Calculated results with some random noise added

According to approximate HSE06, C occupying one B site paired with N substituting for B at nearest-neighbour distance in h-BN has a binding energy (attraction positive) for C_B(+1) + N_B(+1) → C_B–N_B(+2) of -1.5 eV.
According to approximate HSE06, the Ti-on-Si substitution immediately neighbouring S on the C sublattice in 4H-SiC (P63mc) has a stabilization energy of the pair in S_C(+2) + Ti_Si(0) → S_C–Ti_Si(+2) of 0.97 eV.
At the approximate HSE06 level, Si substituting for Hf paired with an O vacancy in monoclinic HfO2 (P21/c) (remark: some electrons of Si_Hf–v_O(-4) may be the host's own; some electrons of Si_Hf(-2) may be the host's own) shows a binding energy (positive if they attract) (Fermi level at the conduction band's bottom) of 1.15 eV.
According to approximate HSE06, interstitial F next to a H_i interstitial in silicon has a binding energy (Fermi level at the conduction band's bottom) of 0.6 eV.
At the approximate HSE06 level, an extra N atom between lattice sites in the first coordination shell of a single N interstitial in wurtzite AlN shows a complex binding energy for total charge +1 of 2.12 eV.